Q: What does ML-r2SCAN+rVV10 give for B1 Ba1 Bi1 S4 (C2/m)?
A: The formation energy with spin-orbit coupling is -1.05 eV/atom.

Q: What does ML-DFT-r2SCAN give for ThCr4Sn2Se12 (Pnma)?
A: The vibrational free energy (100 K) is 24.3 meV/atom.